| compound | symmetry | functional | E_f [eV per atom] |
|---|---|---|---|
| LaPd2Si2 | I4/mmm | ML-r²SCAN | -1.0 |
| CrSbSe | P2_1/c | ML-r²SCAN | -0.4 |
| Zr6NiGe2 | P-62m | ML-r²SCAN | -0.6 |
| AgVGa | P-62m | ML-r²SCAN | 0.0 |
| BaLaPd2In4 | Amm2 | ML-r²SCAN | -0.7 |
| Bi6Fe2Ti3O18 | Cm | ML-r2SCAN+U | -2.0 |
| Hf2Sr3Ag | P4mm | ML-r²SCAN | 0.1 |
| HfNiRhCd | F-43m | ML-r²SCAN | -0.5 |
| ordered Ta0.5Nb0.5Ti2NiSe6 | I4/m | ML-r²SCAN | -1.0 |
| MoNiB | Cmcm | ML-GGA-PBEsol | -0.4 |
| Ca6RuIr2O12 | C2/m | ML-r²SCAN | -2.3 |
| Si3Rh4Ga | P4/mmm | ML-r²SCAN | -0.7 |